Rough figures, taken from calculations and perturbed at random

α-Al2O3, C on the O site paired with a Cu_i interstitial by approximate HSE06 (remark: C_O–Cu_i(+8) may not be converged; C_O(+6) may not be converged; a level of C_O–Cu_i may be missing) => binding energy associated with C_O(+6) + Cu_i(+2) → C_O–Cu_i(+8) -3.11 eV